Approximate values: calculated results with some random noise added.

Here the strongest segregation energy for the Pd host with Ga solute at T = 650 K is given by approximate DFT (r2SCAN) as about -0.85 eV.
For ilmenite-structured magnesium titanate (0001) with a silver (111) overlayer, the ΦBn expected from approximate r2SCAN+rVV10 with HSE06 band edges is about 2.5 eV.
The approximate r2SCAN+rVV10 with HSE06 band edges result for the valence band offset of Bi₂O₃ with respect to Ge₄As₂Te₇ of Ge₄As₂Te₇ (0001) with a bismuth oxide (101̄) overlayer is -1.0 eV.
Evaluating the maximum E_saddle among steps that move the dopant for the F–vacancy pair moving on the O sublattice in LiTaO₃ (R3c, no. 161, rhombohedral, q = +1) with approximate DFT (r2SCAN) gives 1.72 eV.
The approximate r2SCAN+rVV10 with HSE06 band edges data give the valence band offset of CdCl₂ with respect to Mg(OH)₂ for a magnesium hydroxide/cadmium chloride heterobilayer (remark: this method failed a lab check: barrier for holes) as -3.19 eV.
For wide model 9 of the a-Ti₀.₅₀Si₀.₅₀/Si interface with S_Si in plane 4 (site 1, 4 Si in the first shell), the change in electron Schottky barrier height at the approximate r2SCAN (VASP, relaxed) level of theory is -0.4 eV.
System: Fe replacing Ga or In at the interface of In₀.₂₅Ga₀.₇₅As grown on GaAs(001) (1.56×10¹⁴ cm⁻²); functional: approximate DFT (r2SCAN); energy of segregation to the interface from within GaAs: -0.1 eV.
The approximate hybrid DFT (HSE06) result for the metastable trap level Et − Ev (8+/7+) of S substituting for O in monoclinic HfO₂ (P2₁/c, no. 14) (remark: S_O(+8) may not be converged) is about 1.4 eV.
